Machine-learning estimates, not calculations

| compound | space group | case | functional | result |
|---|---|---|---|---|
| zinc-blende indium monophosphide | F4̄3m, cubic | Mg_In–Cᵢ center | surrogate HSE06 hybrid DFT | E_bind for Mg_In[1-] + Cᵢ[1+] -> (Mg_In-Cᵢ)[0] (positive means attraction) 0.82 eV |
| monoclinic ordered Hf₀.₅Zr₀.₅O₂ | Pc, monoclinic | La_Hf–Mg_Zr center, long-range-ordered alloy | ML-HSE06 hybrid DFT | E_bind for Fermi level in the middle of the gap (positive means attraction) -0.17 eV |
| elemental silicon-I | - | C_Si–Siᵢ center | ML-predicted HSE06 hybrid DFT | E_bind for C_Si[0] + Siᵢ[1-] -> (C_Si-Siᵢ)[1-] (positive means attraction) 1.48 eV |
| 4H-carborundum | - | B_C–In_C center | surrogate HSE06 hybrid DFT | E_bind for neutral defects (positive means attraction) 1.59 eV |
| baddeleyite-type hafnium(IV) oxide | - | P_Hf–Si_Hf center | surrogate HSE06 hybrid DFT | E_bind for P_Hf[1+] + Si_Hf[1+] -> (P_Hf-Si_Hf)[2+] (positive means attraction) 0.83 eV |
| rutile tin(IV) oxide | - | Cd_Sn–Beᵢ center | ML-predicted HSE06 hybrid DFT | E_bind for Cd_Sn[1-] + Beᵢ[2+] -> (Cd_Sn-Beᵢ)[1+] (positive means attraction) 1.69 eV |
| zircon-type hafnium(IV) silicate | - | Ga_Hf–V_Si center | ML-estimated HSE06 hybrid DFT | E_bind for Ga_Hf[1+] + V_Si[0] -> (Ga_Hf-V_Si)[1+] (positive means attraction) 1.5 eV |
| wurtzite aluminium nitride | - | Hf-on-Al substitution adjacent to a vanadium interstitial | surrogate HSE06 hybrid DFT | E_bind for Hf_Al[1+] + vanadiumᵢ[0] -> (Hf_Al-vanadiumᵢ)[1+] (positive means attraction) 0.87 eV |
| hexagonal La2O3 | P-3m1 | Be on La's site next to interstitial K | estimated HSE06 hybrid DFT | E_bind for Be_La[1-] + Kᵢ[1+] -> (Be_La-Kᵢ)[0] (positive means attraction) 0.85 eV |
| zinc-blende gallium(III) antimonide | F4̄3m, cubic | Liᵢ–Nᵢ center | surrogate HSE06 hybrid DFT | E_bind for Liᵢ[1+] + Nᵢ[1-] -> (Liᵢ-Nᵢ)[0] (positive means attraction) 0.68 eV |
| InGaZnO4 | P2/m | Mn on Ga's site next to Re on Ga's site, an ordered alloy | ML-predicted HSE06 hybrid DFT | E_bind for Mn_Ga[0] + Re_Ga[1+] -> (Mn_Ga-Re_Ga)[1+] (positive means attraction) 0.29 eV |
| α-gallium mononitride | - | Al_Ga–Y_Ga center | estimated HSE06 hybrid DFT | E_bind for Al_Ga[0] + Y_Ga[0] -> (Al_Ga-Y_Ga)[0] (positive means attraction) 0.03 eV |
| beta-trisilicon tetranitride | - | Ag_Si–Ti_Si center | surrogate HSE06 hybrid DFT | E_bind for Fermi level in the middle of the gap (positive means attraction) 0.36 eV |
| corundum (aluminum(III) oxide) | - | La_Al–W_Al center | estimated HSE06 hybrid DFT | E_bind for neutral defects (positive means attraction) 0.29 eV |
| diamond (carbon) | - | V_C–Cuᵢ center | ML-HSE06 hybrid DFT | E_bind for V_C[1-] + Cuᵢ[0] -> (V_C-Cuᵢ)[1-] (positive means attraction) 6.83 eV |
| zincite (zinc monoxide) | - | Na_Zn–Mnᵢ center | ML-predicted HSE06 hybrid DFT | E_bind for Na_Zn[1-] + Mnᵢ[4+] -> (Na_Zn-Mnᵢ)[3+] (positive means attraction) 2.5 eV |
| MgO | Fm-3m | Cl on O's site next to Te on O's site | ML-estimated HSE06 hybrid DFT | E_bind for Cl_O[1+] + Te_O[3+] -> (Cl_O-Te_O)[4+] (positive means attraction) -0.54 eV |
| zinc-blende GaAs | F-43m | Na on Ga's site next to a vacancy of Ga | ML-HSE06 hybrid DFT | E_bind for Na_Ga[2-] + V_Ga[2-] -> (Na_Ga-V_Ga)[4-] (positive means attraction) -0.55 eV |
| beta-Ga2O3 | C2/m | Si on O's site next to interstitial Cu | ML-HSE06 hybrid DFT | E_bind for Si_O[1-] + Cuᵢ[1+] -> (Si_O-Cuᵢ)[0] (positive means attraction) 1.25 eV |
| monoclinic zirconium(IV) oxide | - | Ti_Zr–Ti_Zr center | ML-estimated HSE06 hybrid DFT | E_bind for Ti_Zr[1+] + Ti_Zr[1+] -> (Ti_Zr-Ti_Zr)[2+] (positive means attraction) 0.03 eV |
| zinc-blende aluminium arsenide | - | C_As–Nb_Al center | estimated HSE06 hybrid DFT | E_bind for neutral defects (positive means attraction) 1.69 eV |
| cubic diindium trioxide | - | Al_In–Na_In center | surrogate HSE06 hybrid DFT | E_bind for Al_In[1+] + Na_In[0] -> (Al_In-Na_In)[1+] (positive means attraction) 0.78 eV |
| zircon (ZrSiO₄) | - | C_O–Kᵢ center | ML-HSE06 hybrid DFT | E_bind for neutral defects (positive means attraction) 3.66 eV |
| alpha-SnO | P4/nmm | Be on Sn's site next to Ge on Sn's site | estimated HSE06 hybrid DFT | E_bind for Be_Sn[0] + Ge_Sn[0] -> (Be_Sn-Ge_Sn)[0] (positive means attraction) 0.06 eV |